Machine-learning estimates, not calculations

## CaZnF4(112)/Ag2BaSnS4(001) junction
estimated r2SCAN+rVV10 results
ideal work of separation (W_sep): 0.68 J/m²

## I4/mcm Pt3Ge(101) on P-3m1 SrMg2Sb2(0001)
estimated r2SCAN+rVV10 results
remark: this method failed a lab check: work of separation
ideal work of separation (W_sep): 1.81 J/m²

## Fm-3m VN(100) on Fd-3m LaPt2(111)
estimated r2SCAN+rVV10 results
ideal work of separation (W_sep): 2.09 J/m²

## Sr(0001)/FePt(001) junction
estimated r2SCAN+rVV10 results
ideal work of separation (W_sep): 2.53 J/m²

## P-6m2 MoC(10-10) on Pnma CoB(210)
estimated r2SCAN+rVV10 results
ideal work of separation (W_sep): 4.6 J/m²

## YPt2(100)/SrTiO3(110) junction
estimated r2SCAN+rVV10 results
remark: this method failed a lab check: work of separation
ideal work of separation (W_sep): 1.69 J/m²

## Ti(0001) on RuO2(110)
estimated r2SCAN+rVV10 results
remark: this method has passed no lab check, and failed one on pairs that react
separation work: 7.17 J/m²

## Sr3GeO(010)/NaRhO2(10-14) junction
estimated r2SCAN+rVV10 results
ideal work of separation (W_sep): 1.11 J/m²

## Pd3S(001)/Y2O3(110) junction
estimated r2SCAN+rVV10 results
remark: this method failed a lab check: work of separation
ideal work of separation (W_sep): 1.5 J/m²

## NdZn(110)/AgAlS2(101) junction
estimated r2SCAN+rVV10 results
remark: this method failed a lab check: work of separation
ideal work of separation (W_sep): 1.78 J/m²

## HfGeO4(112)/CaSO4(100) junction
estimated r2SCAN+rVV10 results
ideal work of separation (W_sep): 1.29 J/m²

## TiSb2(110)/NdS(100) junction
estimated r2SCAN+rVV10 results
ideal work of separation (W_sep): 1.25 J/m²